Machine-learning estimates, not calculations

formula; method; work of separation [J/m²]
calcium fluoride (110)/ruthenium disulfide (100); ML-estimated r²SCAN+rVV10; 0.51